Machine-learning estimates, not calculations

When As at a site normally held by O adjacent to B occupying one Hf site in monoclinic HfO2 is calculated with ML-estimated HSE06, the binding energy of the complex formed via As_O(+7) + B_Hf(-1) → As_O–B_Hf(+6) is 4.84 eV.